According to ML-r²SCAN+D3, amorphous Ge21As6Se73 (remark: a learned potential made the glass) has an energy of formation (E_form) of -0.11 eV/atom.